Compound	Symmetry	Method	Absorption of a small sphere in water (400 to 700 nm) [μm²/μm³]
tetragonal Ag2AsBi2Sr6Y	P4/mmm, no. 123	ML-r2SCAN	13.9
tetragonal Pt3Y2	P-421m, no. 113	ML-r2SCAN	14.3
orthorhombic Ga3MnRh4	Pmmm, no. 47	ML-r2SCAN	14.1
Pt7Si3	P-1	ML-r2SCAN	14.7
Mo8AlSi15	P4mm	ML-r2SCAN	4.72
orthorhombic C9Si	Pnnm, no. 58	ML-r2SCAN	16.1
La6TcGe8Ir	I4mm	ML-r2SCAN	13.5
trigonal CNO2Zr4	P-3m1, no. 164	ML-r2SCAN	29.3
trigonal Cu2LaScZn2	P312, no. 149	ML-r2SCAN	22.8
Ge7Zr2	P4132	ML-r2SCAN	8.78
orthorhombic Ca3Ga3Hf2	Cmcm, no. 63	ML-r2SCAN	21.0
orthorhombic Er2IrRh	Amm2, no. 38	ML-r2SCAN	14.8
tetragonal GePd2SiSr	P4/nmm, no. 129	ML-r2SCAN	38.9
hexagonal AgBiEu	P63/mmc, no. 194	ML-r2SCAN+rVV10	11.0
Fe7In5	Pmmm	ML-r2SCAN	16.8
orthorhombic Ag5Au6Ga	Cmmm, no. 65	ML-r2SCAN	30.1